Surrogate-model predictions

a film of hexagonal NbN(10-10) on Th₂N₂Te(101) was studied in ML-predicted r²SCAN+rVV10 (remark: this method failed a lab check: work of separation), where its work of separation equals 1.07 J/m². Within ML-predicted r²SCAN+rVV10, a film of Nb₅Te₄(110) on MoGe₂(001) is found to have a work of separation of 1.49 J/m². Within ML-predicted r²SCAN+rVV10, a film of Fe(110) on Ba₂ZnN₂(101) (remark: this method failed a lab check: work of separation) is found to have a work of separation of 0.72 J/m². Within ML-predicted r²SCAN+rVV10, a film of hexagonal La(0001) on CaZn₂As₂(0001) (remark: this method failed a lab check: work of separation) is found to have a work of separation of 2.04 J/m². a film of GdSb(100) on LiPd(10-10) was studied in ML-predicted r²SCAN+rVV10, where its work of separation equals 2.3 J/m². a film of Ag(100) on SrS₂(112) was studied in ML-predicted r²SCAN+rVV10 (remark: this method failed a lab check: work of separation), where its work of separation equals 0.94 J/m². a film of Ti₂GaC(0001) on CdF₂(110) was studied in ML-predicted r²SCAN+rVV10 (remark: this method failed a lab check: work of separation), where its work of separation equals 3.86 J/m². a film of Pd₄S(001) on AlAs(100) was studied in ML-predicted r²SCAN+rVV10 (remark: this method failed a lab check: work of separation), where its work of separation equals 2.91 J/m². Within ML-predicted r²SCAN+rVV10, Fm-3m Ag(111) on R-3 La4Ti3O12(0001) (remark: this method failed a lab check: work of separation) is found to have a work of separation of 0.72 J/m². Within ML-predicted r²SCAN+rVV10, a film of NiSb₂(010) on Ag₂BaS₂(0001) (remark: this method failed a lab check: work of separation) is found to have a work of separation of 0.74 J/m². Pm-3m FeCo(110) on I-42m Cu2ZnSiTe4(110) was studied in ML-predicted r²SCAN+rVV10 (remark: this method failed a lab check: work of separation), where its work of separation equals 1.78 J/m². Within ML-predicted r²SCAN+rVV10, Pnma NiGe(001) on Pnma Cr3C(010) is found to have a work of separation of 4.24 J/m². Within ML-predicted r²SCAN+rVV10, a film of Ta₅Ge₃(110) on SrN₆(011) (remark: this method failed a lab check: work of separation) is found to have a work of separation of 1.45 J/m². a film of Cu(110) on FeAl₃Si₂(001) was studied in ML-predicted r²SCAN+rVV10, where its work of separation equals 3.46 J/m². a film of YCo₅(0001) on BiNbO₄(010) was studied in ML-predicted r²SCAN+rVV10 (remark: this method failed a lab check: work of separation), where its work of separation equals 1.28 J/m². Pnma BaH2(001) on R-3m KErS2(0001) was studied in ML-predicted r²SCAN+rVV10, where its work of separation equals 0.65 J/m².